According to ML-r2SCAN, AgScS2 (space group R-3m) has an effective hole mass of 0.58 m_0.

At the ML-r2SCAN level, RbLiSe2O7 (space group P21/c) shows an effective hole mass of 17.3 m_0.

According to ML-r2SCAN+U, Ti2FeN2O10 (space group C2) has an effective hole mass of 22.1 m_0.

At the ML-r2SCAN+U level, BeMo2O4 (space group Pnma) shows an effective hole mass of 5.7 m_0.